Estimated by a model fitted to DFT

One F atom in place of a host O atom next to Ag on the Hf sublattice in monoclinic HfO2 was studied in ML-predicted HSE06, where its pair binding energy for a Fermi level at the host's own trapped hole's level equals 0.14 eV.